Properties predicted by machine learning for possibly hypothetical materials (not simulated directly).

Crystal; Space group; Theory; Estimated bandgap energy [eV]
Ca6HIN3Cl; No. 82; ML-DD-RSH-CAM with spin-orbit coupling; 4.07
FrBCl4; Pmn21; ML-HSE06; 6.97